Surrogate-model predictions

According to surrogate r2SCAN+rVV10, P6/mmm CoSn(0001) on Cmc21 Al4CO4(110) (remark: this method failed a lab check: work of separation) has an interfacial work of separation of 1.06 J/m2.
At the surrogate r2SCAN+rVV10 level, a CdAs<sub>2</sub>(110) [I4<sub>1</sub>22]/GeO<sub>2</sub>(10-10) [P3<sub>1</sub>21] stack shows an interfacial work of separation of 1.1 J/m2.
At the surrogate r2SCAN+rVV10 level, a Bi<sub>2</sub>O<sub>3</sub>(10-1) [P2<sub>1</sub>/c]/Sr<sub>2</sub>ZnN<sub>2</sub>(001) [I4/mmm] stack shows an interfacial work of separation of 0.79 J/m2.
According to surrogate r2SCAN+rVV10, I41/amd Sn(110) on Fm-3m ErAs(100) has an interfacial work of separation of 0.88 J/m2.
According to surrogate r2SCAN+rVV10, YB<sub>2</sub>(10−11) covered by CoAl(110) (remark: this method has passed no lab check, and failed one on pairs that react) has an interfacial work of separation of 3.03 J/m2.
At the surrogate r2SCAN+rVV10 level, an Ir<sub>2</sub>Si(100) [Pnma]/NiGe(101) [Pnma] stack shows an interfacial work of separation of 3.76 J/m2.
At the surrogate r2SCAN+rVV10 level, a NaLuS<sub>2</sub>(10-14) [R-3m]/Li<sub>3</sub>Sb(110) [Fm-3m] stack shows an interfacial work of separation of 0.6 J/m2.
At the surrogate r2SCAN+rVV10 level, VC(110) covered by Be(0001) (remark: this method has passed no lab check, and failed one on pairs that react) shows an interfacial work of separation of 4.22 J/m2.
According to surrogate r2SCAN+rVV10, a Ta<sub>2</sub>C(10-10) [P-3m1]/PtGe<sub>2</sub>(101) [Pnnm] stack has an interfacial work of separation of 4.04 J/m2.
At the surrogate r2SCAN+rVV10 level, a Ta<sub>2</sub>Ni(101) [I4/mcm]/MgSiN<sub>2</sub>(100) [Pna2<sub>1</sub>] stack (remark: this method failed a lab check: work of separation) shows an interfacial work of separation of 2.94 J/m2.
At the surrogate r2SCAN+rVV10 level, Im-3m Ta(100) on Pbcm TlF(100) (remark: this method failed a lab check: work of separation) shows an interfacial work of separation of 1.04 J/m2.
At the surrogate r2SCAN+rVV10 level, a CaGeN<sub>2</sub>(001) [I-42d]/Ge(110) [Fd-3m] stack shows an interfacial work of separation of 1.75 J/m2.
At the surrogate r2SCAN+rVV10 level, a PtSn<sub>2</sub>(111) [Fm-3m]/La<sub>2</sub>BiO<sub>2</sub>(103) [I4/mmm] stack shows an interfacial work of separation of 0.94 J/m2.
At the surrogate r2SCAN+rVV10 level, Pnnm NiSb2(010) on Fm-3m LiBr(100) (remark: this method failed a lab check: work of separation) shows an interfacial work of separation of 0.22 J/m2.
According to surrogate r2SCAN+rVV10, an YNi<sub>2</sub>(100) [Fd-3m]/TaP(001) [I4<sub>1</sub>md] stack has an interfacial work of separation of 3.96 J/m2.
According to surrogate r2SCAN+rVV10, a NbB<sub>2</sub>(11-20) [P6/mmm]/Cu(110) [Fm-3m] stack has an interfacial work of separation of 3.44 J/m2.